Calculated results with some random noise added

Q: What does approximate HSE06 give for the La_{Al}–Zr_{Al} center in α-Al2O3 (R-3c, rhombohedral)?
A: The E(+/2+) - E_VBM is 0.63 eV.